These calculated values have been blurred a little, so none is exact.

When the F-N pair (F_O–N_O) in alpha-alumina is treated with approximate PBE0, the (2+/+) charge transition level above the VBM is 1.57 eV.
Evaluating the (0/2−) charge transition level above the VBM for the Ge-Hf pair (Ge_La–Hf_La) in A-type lanthanum oxide (remark: the host may rearrange around Ge_La–Hf_La(0); the host may rearrange around Ge_La–Hf_La(-2)) with approximate hybrid DFT (HSE06) gives 4.52 eV.
When the La-La pair (La_Zr–La_Zr) in monoclinic ordered Hf0.5Zr0.5O2 (Pc, compositionally ordered alloy) (remark: La_Zr–La_Zr(+1) has rearranged away from the named sites; the host may rearrange around La_Zr–La_Zr(+1); a lower state of La_Zr–La_Zr(+1) may be missing; La_Zr–La_Zr(0) has rearranged away from the named sites; the host may rearrange around La_Zr–La_Zr(0)) is treated with approximate hybrid DFT (HSE06), the (+/0) charge transition level above the VBM is 0.85 eV.
For the N-Ti pair (N_O–Ti_In) in bixbyite indium oxide, the (2+/0) charge transition level above the VBM expected from approximate DFT (r2SCAN) is 1.33 eV.
Entry for the Hf-Sr pair (Hf_Al–Sr_La) in rhombohedral perovskite lanthanum aluminate: approximate hybrid DFT (HSE06) (+/0) charge transition level above the VBM = about 0.24 eV.
Modelling the F-N pair (F_O–N_O) in cubic yttrium oxide with approximate PBE0, one finds that the (+/0) charge transition level above the VBM is 2.80 eV.
